{"formula": "Ba4Bi3", "sg": "I-43d", "xc": "ML-r²SCAN", "plasma frequency [eV]": 1.5}
{"formula": "intermetallic Zr2Au2Zn15", "sg": "#166", "xc": "ML-r²SCAN", "plasma frequency [eV]": 3.7}
{"formula": "intermetallic CaRhTa11", "sg": "#12", "xc": "ML-r²SCAN", "plasma frequency [eV]": 3.2}
{"formula": "MnFe2Ni9", "sg": "P4/mmm", "xc": "ML-r²SCAN", "plasma frequency [eV]": 5.7}